## TlRh$_2$O$_4$ (Fd$\bar{3}$m, cubic), (111) surface
ML-r²SCAN results
WF: 3.87 eV

## P63/mmc NbSe2(0001) on Pm-3m KZnF3(110)
ML-r2SCAN+rVV10 with HSE06 band edges results
remark: this method failed a lab check
n-type barrier height: 2.97 eV

## PdRh3Te8 (C2/m), (111) surface
ML-r²SCAN results
WF: 4.94 eV

## SrHfO$_3$(010) [Pnma]/CuGaSe$_2$(110) [I$\bar{4}$2d], lattice match 2
ML-r2SCAN+rVV10 results
remark: this method failed a lab check
work of separation W$_{sep}$: 0.86 J/m2

## Bi2TeSe5 (Pm), (101) surface
ML-r2SCAN+rVV10 results
E$_{surf}$: 0.30 J/m2

## magnesium gallate (Imma, orthorhombic), $\mathrm{F_{O}}$
ML-HSE06 results
remark: further charges may be stable
(+/0) thermodynamic transition level above the valence band edge: 4.53 eV

## Tl2Ti(BO3)2 (R-3m), (01-12) surface
an ML model of the study of adsorption in HSE06+D4 (starting from r2SCAN+rVV10's structures) results
HSE06-D4 adsorption energy of CO: -0.32 eV

## magnesium indium selenide (P$\bar{1}$, triclinic)
ML-r2SCAN+rVV10 results
electron band mass: 0.183 m_0

## Ta(110)/TiAl-terminated Ti$_3$AlC(111) interface
ML-r2SCAN+rVV10 results
remark: this method failed a lab check
work of separation W$_{sep}$: 5.01 J/m2

## NbAl$_3$–Ge(111) interface
ML-r²SCAN results
specific interfacial energy: 1.25 J/m2

## Ba$_5$SnTe$_6$ (C2/m, monoclinic), (131) surface
ML-r2SCAN+rVV10 results
E$_{surf}$: 0.37 J/m2

## Cs$_3$NbTeS$_3$ (R3m, rhombohedral), $\mathrm{Nb_{Cs}}$, in the growth that favours it most
ML-r2SCAN+rVV10 with HSE06 band edges results
remark: further charges may be stable
formation energy with the Fermi level at midgap: 3.14 eV

## amorphous Bi$_{19}$Nb$_{12}$Se$_{69}$
ML-r²SCAN results
remark: a learned potential made the glass
static dielectric constant ε$_0$: 21.7

## Nb14WGa (P4/mmm)
ML-r2SCAN, quasi-harmonic to first order results
r²SCAN orientation-averaged coefficient of linear thermal expansion at 300 K: 7.3 ×10⁻⁶ K⁻¹

## MoB on CdZnTe2(001)
ML-r2SCAN with HSE06 band edges results
remark: this method failed a lab check
n-type barrier height: 0.89 eV

## B$_2$AsP (P$\bar{4}$m2, tetragonal), $\mathrm{S_{i}}$
an ML model of the study of a defect (r2SCAN+rVV10, against HSE06's band edges) results
remark: further charges may be stable
defect formation energy for a midgap Fermi level, minimized over the allowed atomic chemical potentials: 5.84 eV

## Mg$_2$GeO$_4$(110) [Fd$\bar{3}$m] covered by WSi$_2$(110) [I4/mmm]
ML-r2SCAN+rVV10 with HSE06 band edges results
remark: this method failed a lab check
n-type barrier height: 1.60 eV

## PbCu$_2$(TeO$_3$)$_2$Br$_2$ (Cmcm, orthorhombic)
ML-r²SCAN results
effective mass of a hole (m*$_h$): 2.94 m_0

## Nb5Ni4As4 (I4/m)
ML-r²SCAN results
mean linear CTE at 300 K: 9.0 ×10⁻⁶ K⁻¹

## AuO$_7$ (Fm$\bar{3}$m, cubic), (221) surface
ML-r²SCAN results
E$_{surf}$: 0.11 J/m2

## Mn$_7$Co (Im$\bar{3}$m, cubic), (110) surface
ML-RPBE results
RPBE-calculated nitrogen adsorption energy ΔE_N*: -1.28 eV

## Li2Y2TeS3 (Ibca), interstitial Li
ML-r2SCAN with HSE06 band edges results
remark: further charges may be stable
(+/0) thermodynamic transition level above the valence band edge: 2.02 eV

## GeIrO4 (Cmmm), Ir and Ge on each other's sites, charge: 0
ML-r²SCAN results
formation energy of a close antisite pair: 0.00 eV

## indium (I4/mmm, tetragonal), Y at infinite dilution
ML-r²SCAN results
enthalpy of solution from the pure element: -1.50 eV

## Mg$_2$TaVO$_6$ (R3, rhombohedral), at 300 K
ML-r²SCAN results
κ$_{lat}$ without phonon-isotope scattering: 7.3 W m-1 K-1

## ordered Mg$_{0.125}$Zn$_{0.875}$Se (F$\bar{4}$3m, cubic), $\mathrm{In_{Mg}}$
ML-HSE06 results
remark: further charges may be stable
(+/0) thermodynamic transition level above the valence band edge: 2.49 eV

## Sc$_2$Pt–Ga$_2$AsSb(110) interface
ML-r2SCAN with HSE06 band edges results
remark: this method failed a lab check
n-type barrier height: -0.02 eV

## Sr$_2$Sb$_2$Te$_5$ (P2$_1$/c, monoclinic), (001) surface
ML-r²SCAN results
valence band maximum below the vacuum level: 5.02 eV

## Be(0001) on PbF2(111) (fluorite structure)
ML-r2SCAN+rVV10 results
remark: this method failed a lab check
work of separation W$_{sep}$: 0.69 J/m2

## VB(010) [Cmcm]/SrV$_2$O$_6$(100) [Pnma]
ML-r2SCAN+rVV10 results
remark: this method failed a lab check
work of separation W$_{sep}$: 2.07 J/m2

## junction between In$_{0.6875}$Al$_{0.3125}$As$_{0.6875}$P$_{0.3125}$ and AlP$_{0.125}$Sb$_{0.875}$ on a (001) InAs substrate
ML-HSE06 + spin-orbit coupling results
remark: this method failed a lab check
band offset CBM(AlP$_{0.125}$Sb$_{0.875}$) − CBM(In$_{0.6875}$Al$_{0.3125}$As$_{0.6875}$P$_{0.3125}$): 0.76 eV

## NbV$_3$C$_2$ (Imma, orthorhombic)
ML-r²SCAN results
intraband plasma frequency: 3.73 eV